Estimates for ideal, clean interfaces

Formula, Theory, Remark, Work of separation [J/m²]
Fd-3m LaMg2(100) on P4/mmm MnAl(001), estimated r2SCAN+rVV10, -, 2.63
P63mc GaN(11-20) on P63/mmc Al5C3N(0001), estimated r2SCAN+rVV10, -, 1.33
Sn(100) [I4_1/amd]/K3Sb(10-11) [P6_3/mmc], estimated r2SCAN+rVV10, this method failed a lab check: work of separation, 0.63
Mn3Ga(001) [I4/mmm]/RuO2(100) [P4_2/mnm], estimated r2SCAN+rVV10, -, 4.18
P4/mmm MnPt(001) on Pm-3m HfRu(111), estimated r2SCAN+rVV10, -, 4.2
P63/mmc V2AlC(0001) on P63/mmc Ti(10-11), estimated r2SCAN+rVV10, -, 4.87
TaN(10-11) [P-6m2]/Pd20Te7(01-12) [R-3], estimated r2SCAN+rVV10, -, 3.53
V5Si3(100) [I4/mcm]/NiTe2(0001) [P-3m1], estimated r2SCAN+rVV10, -, 2.75
LaPt2(111) [Fd-3m]/ZnS(110) [F-43m], estimated r2SCAN+rVV10, this method failed a lab check: work of separation, 1.59
Pm-3m PaIr3(100) on I-42d ZnSiAs2(110), estimated r2SCAN+rVV10, this method failed a lab check: work of separation, 3.41
WC(10-10) [P-6m2]/ZnGeAs2(100) [I-42d], estimated r2SCAN+rVV10, this method failed a lab check: work of separation, 1.61
Fd-3m LaRh2(110) on F-43m YPtSb(110), estimated r2SCAN+rVV10, this method failed a lab check: work of separation, 2.44
MoP2(111) [Cmc2_1]/PtCoO2(0001) [R-3m], estimated r2SCAN+rVV10, -, 5.02
Mo3Si(100) [Pm-3n]/TiGe2(111) [Fddd], estimated r2SCAN+rVV10, -, 3.73
P-3m1 Sb2Te(0001) on P4/mmm TiAl(101), estimated r2SCAN+rVV10, -, 1.29
Al(001) bonded to tugarinovite-structured MoO2(−101), estimated r2SCAN+rVV10, "this method has passed no lab check, and failed one on pairs that react", 2.77
I4/mcm Cr5B3(112) on Cmcm YSi(010), estimated r2SCAN+rVV10, -, 3
I4/mmm Ca4Bi2O(001) on Pca21 ZrO2(100), estimated r2SCAN+rVV10, -, 0.85
Pm-3m ScPt3(111) on I-42d SiO2(101), estimated r2SCAN+rVV10, this method failed a lab check: work of separation, 2.28
Rh(111) on WSi2(101) (molybdenum disilicide structure), estimated r2SCAN+rVV10, "this method has passed no lab check, and failed one on pairs that react", 4.7
MnPt(101) [P4/mmm]/CaS(100) [Fm-3m], estimated r2SCAN+rVV10, this method failed a lab check: work of separation, 0.92
LaZn(110) [Pm-3m]/NbC(100) [Fm-3m], estimated r2SCAN+rVV10, -, 2.25
Pb(111) [Fm-3m]/Ni3S2(10-11) [R32], estimated r2SCAN+rVV10, -, 1.17
TiTe2(0001) [P-3m1]/TiGe2(010) [Fddd], estimated r2SCAN+rVV10, -, 0.57